Surrogate-model predictions

We ran ML-predicted r²SCAN+rVV10 on cubic LaRh2 (110) on top of tetragonal YSi2 (001) and found that its W_sep is 3.8 J/m^2. We ran ML-predicted r²SCAN+rVV10 on tetragonal PdS (001) on top of orthorhombic BaTiO3 (100) and found that its W_sep is 1 J/m^2. We ran ML-predicted r²SCAN+rVV10 on cubic Fe (111) on top of tetragonal CuAl2 (110) and found that its W_sep is 3.7 J/m^2. We ran ML-predicted r²SCAN+rVV10 on Pbcn FeAl3Si2(110) on R-3c GaF3(0001) (remark: this method failed a lab check: work of separation) and found that its W_sep is 2.3 J/m^2.